Calculated results with some random noise added

Task: estimate the approximate HSE06 result for C on O's site next to C on O's site in monoclinic HfO2 (P21/c) (remark: a level of C_O–C_O may be missing).
Answer: E(2+/+) - E_VBM 3.47 eV

Task: estimate the approximate HSE06 result for nitrogen at a substitutional site adjacent to platinum at a substitutional site in diamond cubic silicon (remark: N_Si–Pt_Si(-1) has rearranged away from the named sites).
Answer: E(+/-) - E_VBM 0.46 eV

Task: estimate the approximate HSE06 result for an iron dopant on a gallium site adjacent to a zinc dopant on a gallium site in monoclinic gallium(III) oxide.
Answer: E(2+/+) - E_VBM 0.17 eV

Task: estimate the approximate HSE06 result for a phosphorus dopant on a silicon site adjacent to fluorine at an interstitial site in α-quartz silica (P3221, #154) (remark: P_Si–F_i(0) is lower with its parts further apart).
Answer: E(+/0) - E_VBM 1.19 eV

Q: What does approximate HSE06 give for a gallium dopant on a titanium site adjacent to a niobium dopant on a titanium site in rutile titanium dioxide (remark: sensitive to the host's soft mode)?
A: The acceptor ionization energy (0/-) is 3.74 eV.

Q: What does approximate HSE06 give for a germanium dopant on a silicon site adjacent to a germanium dopant on a silicon site in β-silicon nitride (remark: Ge_Si–Ge_Si(-4) has rearranged away from the named sites; Ge_Si–Ge_Si(-4) may not be converged; some electrons of Ge_Si–Ge_Si(-4) may be the host's own)?
A: The E(2-/4-) - E_VBM is 5.28 eV.

Q: What does approximate HSE06 give for a beryllium dopant on an aluminum site adjacent to a zirconium dopant on an aluminum site in wurtzite aluminum nitride?
A: The E(+/0) - E_VBM is 0.37 eV.

Task: estimate the approximate HSE06 result for a native carbon interstitial adjacent to oxygen at an interstitial site in 4H-silicon carbide.
Answer: E(+/0) - E_VBM 1.4 eV

Q: What does approximate HSE06 give for an oxygen divacancy in tetragonal ZrSiO4 (zirconium silicate) (I41/amd, #141)?
A: The E(4+/+) - E_VBM is 2.67 eV.

Task: estimate the approximate HSE06 result for Cu on Ga's site next to In on Ga's site in zinc-blende GaAs (F-43m).
Answer: E(-/2-) - E_VBM 0.68 eV